| Formula | Space group | Method | Remark | Result |
|---|---|---|---|---|
| Cs2TaSCl5 | I4mm | ML-r2SCAN+rVV10 shifted to the HSE06 gap | - | photovoltaic efficiency limit of a 0.5 μm film from direct optical transitions 1 % |
| BaPdSi2O7 | C2 | ML-r2SCAN | - | E_form (SOC) -2.4 eV atom⁻¹ |
| La2Zr2O7 | C2/m | ML-r2SCAN shifted to the HSE06 gap | - | real refractive index (589 nm) 1.9 |
| Ca(001) on Ta-ended Ta2B(001) (CuAl2 structure) | - | ML-r2SCAN+rVV10 | this method failed a lab check | min(W_sep, 2γ_metal) 1.1 J/m² |